Estimated by a model fitted to DFT

h-BN (space group P63/mmc), first-neighbour pair formed by the C_B substitutional defect and Ga substituting for B by estimated HSE06 → binding energy in the neutral charge state 0.33 eV
monoclinic ZrO2 (space group P21/c), carbon on the oxygen site paired with a Zn_Zr substitution by ML-predicted HSE06 (remark: shallow levels aren't counted) → thermodynamic charge transition level (+4/+2) from the valence band 2.54 eV